ML estimates for known or invented materials (not first-principles results):

Calculations on monolayer arsenene on HfTe2 with ML-r2SCAN+rVV10 with HSE06 band edges (remark: this method failed a lab check) yield a barrier height Φ_Bn of 1.27 eV.
With ML-r2SCAN+rVV10 with HSE06 band edges, we obtain for P-1 Ca2V2O7(001) on R-3c LaAlO3(11-20), fit 2 a hole barrier from Ca₂V₂O₇ into LaAlO₃ of -0.84 eV.